All values below are estimates from a machine-learned model of what the named method would give, not calculations or measurements. Some random noise has been added.

The pair binding energy obtained with surrogate HSE06 for an interstitial Hf atom with the F-on-Si substitution as its nearest neighbour in SiGe (remark: all defects neutral) is 2.73 eV.
Result for a defect pair in Si with Hf on a host lattice site next to interstitial F, surrogate HSE06 level, association energy (energy released on pairing, with all species neutral): about 1.6 eV.
The neutral-interstitial binding energy for interstitial Ti attached to the Ga2V complex in germanium, according to surrogate HSE06, is about 2.33 eV.
At the surrogate HSE06 level, the trap binding energy (last interstitial only, all species neutral, positive if trapped) for one Pt atom in an interstitial position held at a monovacancy with two Se substituted in its first shell in Ge (Fd-3m) is 2.2 eV.
Surrogate HSE06 puts the pairwise binding energy for one Cr atom in place of a host Ge atom next to the Co interstitial in SiGe (F-43m) (remark: all defects neutral) at about 1.61 eV.
For a pair of adjacent defects in SiGe (F-43m) comprising one Ru atom in an interstitial position and Na at a site normally held by Ge, the surrogate HSE06 neutral complex binding energy is about 3.1 eV.
Turning to the nearest-neighbour configuration of the Si vacancy and Ba at a site normally held by Si in SiGe, the surrogate HSE06 pairing energy (isolated neutral defects minus neutral pair, positive if bound) amounts to 2.9 eV.
Modelling one Co atom in place of a host Ge atom in the first coordination shell of the Zr interstitial in SiGe, ordered as zinc blende (the real alloy is random) (remark: all defects neutral) with surrogate HSE06, one finds that the defect-defect binding energy is 2.5 eV.
The neutral-pair binding energy for one Al atom in an interstitial position in the first coordination shell of H substituting for Si in SiGe (F-43m), according to surrogate HSE06, is 4.3 eV.
Modelling the first-neighbour pair formed by the Na_i defect and the Zn_Ge substitutional defect in SiGe (F-43m) with surrogate HSE06, one finds that the pair stabilization energy (energy saved by combining two neutral defects into a neutral complex) is 1.84 eV.
What does surrogate HSE06 give for the pairing energy (isolated neutral defects minus neutral pair, positive if bound) of a single Nb atom replacing Ge adjacent to one Ru atom in an interstitial position in Ge? about 1.96 eV.
What does surrogate HSE06 give for the trapping energy (energy released when the neutral cluster binds one more neutral interstitial) of the defect in silicon made by adding the Pd interstitial to a single Te2V defect? 2.4 eV.
Next is a single Au interstitial held at a dopant-vacancy complex of composition As3V in Ge (Fd-3m), where surrogate HSE06 puts the sequential binding energy (energy with which the preformed neutral cluster holds one further neutral interstitial) at about 3.27 eV.
Turning to a single Hf atom replacing Ge and the Mn_Ge substitutional defect in adjacent positions in the Ge lattice, the surrogate HSE06 pair dissociation energy (energy needed to split the neutral pair into isolated neutral defects) amounts to 1.26 eV.
Estimated pair binding energy (neutral charge states, negative if unbound) for one Nb atom in place of a host Si atom and interstitial Cr in adjacent positions in the SiGe, ordered as zinc blende (the real alloy is random) lattice (surrogate HSE06): 1.6 eV.
The surrogate HSE06 stepwise interstitial binding energy for an interstitial vanadium atom attached to a vacancy decorated with three B on adjacent substitutional sites in silicon (remark: all defects neutral) is 3.78 eV.
The predicted trapping energy (energy released when the neutral cluster binds one more neutral interstitial) for the Ru_i defect held at the vacancy-dopant cluster N3V in germanium, using surrogate HSE06, is about 1.5 eV.
With the surrogate HSE06 functional, the attachment energy (one extra neutral interstitial joining a neutral cluster, positive if bound) for an interstitial Zr atom attached to a vacancy decorated with two Ge on adjacent substitutional sites in Si (Fd-3m) works out to about 3.58 eV.
